Compound & Theory & Remark & Electron barrier from the first layer into the second layer [eV] \\
\hline
PbTiO3/GdYO3 on GdScO3(001) & an ML model of a dielectric-dependent hybrid with spin–orbit coupling & this method failed a lab check & 3.44 \\
PbTi$_{x}$Ge$_{1-x}$O$_{3}$ (x = 0.25)/PbTiO$_{3}$ interface, coherently strained to (001)-oriented SrZrO$_{3}$ & an ML model of a dielectric-dependent hybrid with spin–orbit coupling & this method failed a lab check & 0.18 \\
La$_{x}$Bi$_{1-x}$ScO$_{3}$ (x = 0.5)/KNb$_{x}$Sb$_{1-x}$O$_{3}$ (x = 0.5) interface, coherently strained to (001)-oriented Ba$_{0.5}$Sr$_{0.5}$Hf$_{0.25}$Sn$_{0.75}$O$_{3}$ & an ML model of a dielectric-dependent hybrid with spin–orbit coupling & this method failed a lab check & -0.71 \\
CaSnO$_{3}$/LaAl$_{x}$Sc$_{1-x}$O$_{3}$ (x = 0.25) interface, coherently strained to (001)-oriented LaInO$_{3}$ & an ML model of a dielectric-dependent hybrid with spin–orbit coupling & this method failed a lab check & 2.50 \\
Ba$_{0.5}$Ca$_{0.5}$Hf$_{0.25}$Sn$_{0.75}$O$_{3}$/LaAl$_{x}$Sc$_{1-x}$O$_{3}$ (x = 0.5) interface, coherently strained to (001)-oriented PbTiO$_{3}$ & an ML model of a dielectric-dependent hybrid with spin–orbit coupling & this method failed a lab check & 1.72 \\
β-Al0.75Ga1.25O3/β-AlGaO3 on β-AlIn0.25Ga0.75O3(−201) & an ML model of a dielectric-dependent hybrid with spin–orbit coupling & this method failed a lab check & 0.26 \\
LaInO$_{3}$/PbTiO$_{3}$ interface, coherently strained to (001)-oriented SrHf$_{0.25}$Ti$_{0.75}$O$_{3}$ & an ML model of a dielectric-dependent hybrid with spin–orbit coupling & this method failed a lab check & -1.72 \\
β-AlGaO$_{3}$/β-Al$_{x}$In$_{1-x}$GaO$_{3}$ (x = 0.75) interface, coherently strained to (−201)-oriented β-Al$_{0.75}$In$_{0.25}$GaO$_{3}$ & an ML model of a dielectric-dependent hybrid with spin–orbit coupling & this method failed a lab check & -0.28 \\
LaAlO$_{3}$/NaSbO$_{3}$ interface, coherently strained to (001)-oriented NdGaO$_{3}$ & an ML model of a dielectric-dependent hybrid with spin–orbit coupling & this method failed a lab check & -2.72 \\
β-Al$_{x}$In$_{1-x}$GaO$_{3}$ (x = 0.5)/β-Al$_{1.5}$In$_{0.25}$Ga$_{0.25}$O$_{3}$ interface, coherently strained to (−201)-oriented β-Ga$_{2}$O$_{3}$ & an ML model of a dielectric-dependent hybrid with spin–orbit coupling & this method failed a lab check & 0.89 \\
BiAl0.5Sc0.5O3/LaGa0.5Sc0.5O3 heterojunction grown on NaTaO3(001) & an ML model of a dielectric-dependent hybrid with spin–orbit coupling & this method failed a lab check & 2.42 \\
La$_{0.5}$Bi$_{0.5}$Al$_{0.75}$Sc$_{0.25}$O$_{3}$/KNbO$_{3}$ interface, coherently strained to (001)-oriented PbSn$_{0.5}$Ti$_{0.5}$O$_{3}$ & an ML model of a dielectric-dependent hybrid with spin–orbit coupling & this method failed a lab check & -1.61 \\
β-(Al$_{x}$Ga$_{1-x}$)$_{2}$O$_{3}$ (x = 0.25)/β-Al$_{1.25}$In$_{0.25}$Ga$_{0.5}$O$_{3}$ interface, coherently strained to (001)-oriented β-AlGaO$_{3}$ & an ML model of a dielectric-dependent hybrid with spin–orbit coupling & this method failed a lab check & 0.23 \\
SrSn$_{x}$Ti$_{1-x}$O$_{3}$ (x = 0.75)/Ba$_{0.5}$Ca$_{0.5}$Zr$_{0.25}$Hf$_{0.75}$O$_{3}$ interface, coherently strained to (001)-oriented PbTiO$_{3}$ & an ML model of a dielectric-dependent hybrid with spin–orbit coupling & this method failed a lab check & 0.52 \\
SrZrO$_{3}$/SrSnO$_{3}$ interface, coherently strained to (001)-oriented PbSnO$_{3}$ & an ML model of a dielectric-dependent hybrid with spin–orbit coupling & this method failed a lab check & -1.86 \\
SrTiO$_{3}$/SrSnO$_{3}$ interface, coherently strained to (001)-oriented PbSn$_{0.5}$Ti$_{0.5}$O$_{3}$ & an ML model of a dielectric-dependent hybrid with spin–orbit coupling & this method failed a lab check & 0.01 \\
K0.5Na0.5TaO3/YInO3 on K0.5Na0.5Ta0.25Nb0.75O3(001) & an ML model of a dielectric-dependent hybrid with spin–orbit coupling & this method failed a lab check & 1.25 \\
β-Al$_{0.25}$In$_{0.5}$Ga$_{1.25}$O$_{3}$/β-AlGaO$_{3}$ interface, coherently strained to (−201)-oriented β-Ga$_{2}$O$_{3}$ & an ML model of a dielectric-dependent hybrid with spin–orbit coupling & this method failed a lab check & 0.88 \\
KTa$_{x}$Sb$_{1-x}$O$_{3}$ (x = 0.5)/Y$_{x}$Bi$_{1-x}$ScO$_{3}$ (x = 0.5) interface, coherently strained to (001)-oriented SrTiO$_{3}$ & an ML model of a dielectric-dependent hybrid with spin–orbit coupling & this method failed a lab check & 0.24 \\
Sr$_{x}$Pb$_{1-x}$SnO$_{3}$ (x = 0.5)/KTaO$_{3}$ interface, coherently strained to (001)-oriented LaScO$_{3}$ & an ML model of a dielectric-dependent hybrid with spin–orbit coupling & this method failed a lab check & -0.12 \\
Ba0.5Pb0.5ZrO3/CaTiO3 on SrSnO3(001) & an ML model of a dielectric-dependent hybrid with spin–orbit coupling & this method failed a lab check & -0.94 \\
SrSn$_{x}$Ge$_{1-x}$O$_{3}$ (x = 0.75)/NaSbO$_{3}$ interface, coherently strained to (001)-oriented SrTiO$_{3}$ & an ML model of a dielectric-dependent hybrid with spin–orbit coupling & this method failed a lab check & -1.25 \\
β-(Al$_{x}$Ga$_{1-x}$)$_{2}$O$_{3}$ (x = 0.625)/β-(In$_{x}$Ga$_{1-x}$)$_{2}$O$_{3}$ (x = 0.125) interface, coherently strained to (010)-oriented β-Ga$_{2}$O$_{3}$ & an ML model of a dielectric-dependent hybrid with spin–orbit coupling & this method failed a lab check & -1.51 \\
LaAl$_{x}$Sc$_{1-x}$O$_{3}$ (x = 0.25)/PbTiO$_{3}$ interface, coherently strained to (001)-oriented SrHf$_{0.5}$Sn$_{0.5}$O$_{3}$ & an ML model of a dielectric-dependent hybrid with spin–orbit coupling & this method failed a lab check & -2.82 \\
β-(Al$_{x}$Ga$_{1-x}$)$_{2}$O$_{3}$ (x = 0.625)/β-Al$_{1.25}$In$_{0.5}$Ga$_{0.25}$O$_{3}$ interface, coherently strained to (−201)-oriented β-Al$_{0.75}$In$_{0.5}$Ga$_{0.75}$O$_{3}$ & an ML model of a dielectric-dependent hybrid with spin–orbit coupling & this method failed a lab check & -0.26 \\
β-AlIn0.5Ga0.5O3/β-Al1.5Ga0.5O3 on β-Al0.25Ga1.75O3(010) & an ML model of a dielectric-dependent hybrid with spin–orbit coupling & this method failed a lab check & 1.51 \\
SrSnO$_{3}$/Sr$_{x}$Pb$_{1-x}$SnO$_{3}$ (x = 0.5) interface, coherently strained to (001)-oriented LaScO$_{3}$ & an ML model of a dielectric-dependent hybrid with spin–orbit coupling & this method failed a lab check & 0.12 \\
β-AlGaO3/β-AlIn0.5Ga0.5O3 on β-Al0.75In0.5Ga0.75O3(001) & an ML model of a dielectric-dependent hybrid with spin–orbit coupling & this method failed a lab check & -0.61 \\
Ba0.5Pb0.5SnO3/BiAl0.5Y0.5O3 heterojunction grown on Ba0.5Pb0.5SnO3(001) & an ML model of a dielectric-dependent hybrid with spin–orbit coupling & this method failed a lab check & 1.03 \\
SrZr0.25Ge0.75O3/Sr0.5Pb0.5TiO3 on KTaO3(001) & an ML model of a dielectric-dependent hybrid with spin–orbit coupling & this method failed a lab check & -0.88 \\
KTa$_{x}$Sb$_{1-x}$O$_{3}$ (x = 0.75)/CaSnO$_{3}$ interface, coherently strained to (001)-oriented KTaO$_{3}$ & an ML model of a dielectric-dependent hybrid with spin–orbit coupling & this method failed a lab check & 0.37 \\
PbTiO$_{3}$/KNbO$_{3}$ interface, coherently strained to (001)-oriented Ba$_{0.5}$Pb$_{0.5}$Zr$_{0.5}$Ti$_{0.5}$O$_{3}$ & an ML model of a dielectric-dependent hybrid with spin–orbit coupling & this method failed a lab check & -0.36 \\